Estimates for ideal, clean interfaces

We ran ML-predicted r2SCAN+rVV10 on Os(0001)/rhombohedral oxyfluoride-structured YOF(0001) (remark: this method failed a lab check: a work of adhesion's change between two substrates) and found that its ideal work of separation is 0.65 J/m².

When NaI(100) (Fm3̄m) with a NbTe₄(110) (P4/mcc) overlayer is calculated with ML-predicted r2SCAN+rVV10 (remark: this method failed a lab check: work of separation), the ideal work of separation is 0.18 J/m².

We ran ML-predicted r2SCAN+rVV10 on Pnma Cr3C(001) on Cmcm TiSi2(001) and found that its ideal work of separation is 4.69 J/m².

We ran ML-predicted r2SCAN+rVV10 on YGe(001) (Cmcm) with a Ta(110) (Im3̄m) overlayer and found that its ideal work of separation is 2.89 J/m².